These calculated values have been blurred a little, so none is exact

Formula, Case, Theory, Remark, Result
AlN, "Cl_int^-1, wurtzite", approximate HSE06, "r2SCAN's barrier changed by +0.32 eV from the smaller supercell to the larger, so it may not be converged in the cell's size", migration barrier (within the (0 0 1) plane) 1.32 eV
Ni, "Mo_Ni–V_Ni pair, fcc", approximate r2SCAN, -, migration barrier (in all three dimensions) 1.31 eV